According to an ML model of a dielectric-dependent hybrid + SOC, a LaAlₓY₁₋ₓO₃ (x = 0.75)/KNbO₃ heterostructure on a (001) PbZr₀.₅Hf₀.₅O₃ substrate (remark: this method failed a lab check) has a hole barrier from the first layer into the second of -0.24 eV.

At the ML model of a dielectric-dependent hybrid + SOC level, a La₀.₅Bi₀.₅Sc₀.₅Y₀.₅O₃/CaHfₓTi₁₋ₓO₃ (x = 0.75) heterostructure on a (001) BaTiO₃ substrate (remark: this method failed a lab check) shows a hole barrier from the first layer into the second of 1.21 eV.

At the ML model of a dielectric-dependent hybrid + SOC level, a Ba₀.₅Ca₀.₅Zr₀.₇₅Sn₀.₂₅O₃/LaScO₃ heterostructure on a (001) Ba₀.₅Pb₀.₅HfO₃ substrate (remark: this method failed a lab check) shows a hole barrier from the first layer into the second of -0.57 eV.

At the ML model of a dielectric-dependent hybrid + SOC level, a BaZrₓGe₁₋ₓO₃ (x = 0.25)/KTaO₃ heterostructure on a (001) PbHf₀.₂₅Ti₀.₇₅O₃ substrate (remark: this method failed a lab check) shows a hole barrier from the first layer into the second of 0.19 eV.

According to an ML model of a dielectric-dependent hybrid + SOC, a KSbO₃/BiGaₓSc₁₋ₓO₃ (x = 0.25) heterostructure on a (001) NaTaO₃ substrate (remark: this method failed a lab check) has a hole barrier from the first layer into the second of -1.51 eV.

At the ML model of a dielectric-dependent hybrid + SOC level, a LaScO₃/YInO₃ heterostructure on a (001) Sr₀.₅Pb₀.₅Hf₀.₅Ti₀.₅O₃ substrate (remark: this method failed a lab check) shows a hole barrier from the first layer into the second of -0.13 eV.

According to an ML model of a dielectric-dependent hybrid + SOC, a β-Al₁.₅In₀.₂₅Ga₀.₂₅O₃/β-AlₓIn₁₋ₓGaO₃ (x = 0.75) heterostructure on a (001) β-Al₀.₅Ga₁.₅O₃ substrate (remark: this method failed a lab check) has a hole barrier from the first layer into the second of -0.26 eV.

According to an ML model of a dielectric-dependent hybrid + SOC, a BaTiO₃/NaSbO₃ heterostructure on a (001) NdScO₃ substrate (remark: this method failed a lab check) has a hole barrier from the first layer into the second of 0.81 eV.

According to an ML model of a dielectric-dependent hybrid + SOC, a CaₓPb₁₋ₓTiO₃ (x = 0.5)/LaAlₓIn₁₋ₓO₃ (x = 0.25) heterostructure on a (001) K₀.₅Ag₀.₅NbO₃ substrate (remark: this method failed a lab check) has a hole barrier from the first layer into the second of 1.01 eV.

According to an ML model of a dielectric-dependent hybrid + SOC, a La₀.₅Bi₀.₅Al₀.₂₅Sc₀.₇₅O₃/NaNbₓSb₁₋ₓO₃ (x = 0.75) heterostructure on a (001) SrTiO₃ substrate (remark: this method failed a lab check) has a hole barrier from the first layer into the second of 1.10 eV.

At the ML model of a dielectric-dependent hybrid + SOC level, a Ba₀.₅Ca₀.₅Hf₀.₂₅Ti₀.₇₅O₃/PbTiO₃ heterostructure on a (001) GdScO₃ substrate (remark: this method failed a lab check) shows a hole barrier from the first layer into the second of -1.22 eV.

At the ML model of a dielectric-dependent hybrid + SOC level, β-Al0.25In0.25Ga1.5O3/β-AlIn0.25Ga0.75O3 on β-Ga2O3(010) (remark: this method failed a lab check) shows a hole barrier from the first layer into the second of 0.09 eV.

According to an ML model of a dielectric-dependent hybrid + SOC, a β-AlₓIn₁₋ₓGaO₃ (x = 0.5)/β-Al₀.₂₅In₀.₂₅Ga₁.₅O₃ heterostructure on a (2̄01) β-Al₁.₂₅In₀.₂₅Ga₀.₅O₃ substrate (remark: this method failed a lab check) has a hole barrier from the first layer into the second of 0.29 eV.

At the ML model of a dielectric-dependent hybrid + SOC level, a β-AlₓIn₁₋ₓGaO₃ (x = 0.75)/β-(AlₓGa₁₋ₓ)₂O₃ (x = 0.75) heterostructure on a (001) β-Al₁.₅In₀.₅O₃ substrate (remark: this method failed a lab check) shows a hole barrier from the first layer into the second of 0.26 eV.

At the ML model of a dielectric-dependent hybrid + SOC level, β-Al0.5In0.25Ga1.25O3/β-Al0.5In0.5GaO3 on β-Al0.5In0.5GaO3(010) (remark: this method failed a lab check) shows a hole barrier from the first layer into the second of -0.07 eV.

At the ML model of a dielectric-dependent hybrid + SOC level, a β-Al₁.₂₅In₀.₅Ga₀.₂₅O₃/β-Al₀.₅In₀.₂₅Ga₁.₂₅O₃ heterostructure on a (2̄01) β-Al₀.₇₅Ga₁.₂₅O₃ substrate (remark: this method failed a lab check) shows a hole barrier from the first layer into the second of -0.03 eV.

According to an ML model of a dielectric-dependent hybrid + SOC, a PbHfO₃/KTaₓNb₁₋ₓO₃ (x = 0.75) heterostructure on a (001) NdGaO₃ substrate (remark: this method failed a lab check) has a hole barrier from the first layer into the second of 1.16 eV.

At the ML model of a dielectric-dependent hybrid + SOC level, a β-AlInₓGa₁₋ₓO₃ (x = 0.5)/β-(InₓGa₁₋ₓ)₂O₃ (x = 0.125) heterostructure on a (010) β-Al₁.₂₅In₀.₂₅Ga₀.₅O₃ substrate (remark: this method failed a lab check) shows a hole barrier from the first layer into the second of 0.00 eV.

At the ML model of a dielectric-dependent hybrid + SOC level, a β-Al₀.₂₅In₀.₂₅Ga₁.₅O₃/β-(InₓGa₁₋ₓ)₂O₃ (x = 0.125) heterostructure on a (2̄01) β-Al₀.₇₅In₀.₅Ga₀.₇₅O₃ substrate (remark: this method failed a lab check) shows a hole barrier from the first layer into the second of 0.01 eV.

According to an ML model of a dielectric-dependent hybrid + SOC, β-Al0.25In0.25Ga1.5O3/β-Al1.5In0.5O3 on β-Al1.5In0.25Ga0.25O3(001) (remark: this method failed a lab check) has a hole barrier from the first layer into the second of 0.26 eV.

According to an ML model of a dielectric-dependent hybrid + SOC, a KₓAg₁₋ₓNbO₃ (x = 0.5)/AgNbO₃ heterostructure on a (001) SrHf₀.₅Ge₀.₅O₃ substrate (remark: this method failed a lab check) has a hole barrier from the first layer into the second of -0.39 eV.

At the ML model of a dielectric-dependent hybrid + SOC level, a PbZrO₃/KₓAg₁₋ₓTaO₃ (x = 0.5) heterostructure on a (001) K₀.₅Ag₀.₅TaO₃ substrate (remark: this method failed a lab check) shows a hole barrier from the first layer into the second of 0.72 eV.

According to an ML model of a dielectric-dependent hybrid + SOC, a SrₓCa₁₋ₓTiO₃ (x = 0.5)/AgNbO₃ heterostructure on a (001) SrTiO₃ substrate (remark: this method failed a lab check) has a hole barrier from the first layer into the second of -0.74 eV.

According to an ML model of a dielectric-dependent hybrid + SOC, LaGaO3/PbZr0.5Ge0.5O3 on KNbO3(001) (remark: this method failed a lab check) has a hole barrier from the first layer into the second of -0.82 eV.

According to an ML model of a dielectric-dependent hybrid + SOC, a PbTiO₃/KNbO₃ heterostructure on a (001) KTa₀.₅Sb₀.₅O₃ substrate (remark: this method failed a lab check) has a hole barrier from the first layer into the second of 0.99 eV.

According to an ML model of a dielectric-dependent hybrid + SOC, a β-AlₓIn₁₋ₓGaO₃ (x = 0.5)/β-(AlₓGa₁₋ₓ)₂O₃ (x = 0.375) heterostructure on a (001) β-Al₀.₅Ga₁.₅O₃ substrate (remark: this method failed a lab check) has a hole barrier from the first layer into the second of 0.35 eV.

At the ML model of a dielectric-dependent hybrid + SOC level, a KₓNa₁₋ₓNbO₃ (x = 0.5)/SrₓCa₁₋ₓHfO₃ (x = 0.5) heterostructure on a (001) AgTaO₃ substrate (remark: this method failed a lab check) shows a hole barrier from the first layer into the second of 0.35 eV.

According to an ML model of a dielectric-dependent hybrid + SOC, a β-Al₀.₇₅In₀.₅Ga₀.₇₅O₃/β-(AlₓGa₁₋ₓ)₂O₃ (x = 0.625) heterostructure on a (001) β-Al₀.₂₅Ga₁.₇₅O₃ substrate (remark: this method failed a lab check) has a hole barrier from the first layer into the second of 0.37 eV.

According to an ML model of a dielectric-dependent hybrid + SOC, a LaₓY₁₋ₓScO₃ (x = 0.5)/Sr₀.₅Ca₀.₅Hf₀.₅Sn₀.₅O₃ heterostructure on a (001) SrTiO₃ substrate (remark: this method failed a lab check) has a hole barrier from the first layer into the second of 0.80 eV.

At the ML model of a dielectric-dependent hybrid + SOC level, a SrₓPb₁₋ₓZrO₃ (x = 0.5)/SrZrO₃ heterostructure on a (001) SrTiO₃ substrate (remark: this method failed a lab check) shows a hole barrier from the first layer into the second of 1.43 eV.

At the ML model of a dielectric-dependent hybrid + SOC level, β-Al0.75In0.5Ga0.75O3/β-AlIn0.25Ga0.75O3 on β-AlIn0.25Ga0.75O3(010) (remark: this method failed a lab check) shows a hole barrier from the first layer into the second of 0.14 eV.

According to an ML model of a dielectric-dependent hybrid + SOC, a SrSnₓTi₁₋ₓO₃ (x = 0.5)/SrHfₓSn₁₋ₓO₃ (x = 0.75) heterostructure on a (001) Ba₀.₅Pb₀.₅TiO₃ substrate (remark: this method failed a lab check) has a hole barrier from the first layer into the second of 0.28 eV.